trigonal Sr2H3Cl (space group P-3m1, no. 164) | ML-r2SCAN | cohesive energy of the solid: 3.19 eV atom⁻¹
orthorhombic LuNb8VB4C (space group Cmmm, no. 65) | ML-r2SCAN | cohesive energy of the solid: 6.71 eV atom⁻¹
monoclinic intermetallic Re3Nb4Mo (space group Cm, no. 8) | ML-r2SCAN | cohesive energy of the solid: 7.04 eV atom⁻¹
rhombohedral GeTe3 (space group R3, no. 146) | ML-r2SCAN+rVV10 | cohesive energy of the solid: 2.83 eV atom⁻¹